Output of a DFT surrogate for real and hypothetical materials (not first-principles results):

Q: What does ML-DD-RSH-CAM give for Sb vacancy in InAlSb2 (space group P-4m2) (remark: further charges may be stable)?
A: The (0/+1) thermodynamic transition level above the valence band edge is 0.8 eV.